Learned estimates of DFT results:

We ran ML-HSE06 on C12H16N2O (P-1) and found that its estimated band gap E_g is 4.1 eV.
When Pt7N9 (R3c) is calculated with ML-r²SCAN+U, the ΔE_f is 0.2 eV atom⁻¹.
We ran ML-r²SCAN+U on Mn(H2PO4)2 (C2/c) and found that its estimated band gap E_g is 4.8 eV.
When the AlN(000-1)–ScPt interface is calculated with ML-r²SCAN with HSE06 band edges (remark: this method failed a lab check), the barrier height Φ_Bn is 2.3 eV.